| Formula | Space group | Method | Remark | Result |
|---|---|---|---|---|
| K0.5Ag0.5NbO3/Y0.5Bi0.5Al0.25Sc0.75O3 on Ba0.5Sr0.5Zr0.5Ti0.5O3(001) | - | an ML model of a dielectric-dependent hybrid + spin-orbit coupling | this method failed a lab check | CBO (second layer − the first layer) 1.85 eV |
| Pd$_5$HfSe$_2$(001) surface | I4/mmm | ML-r2SCAN meta-GGA | - | E$_{ad}$ of S using r²SCAN 1.15 eV |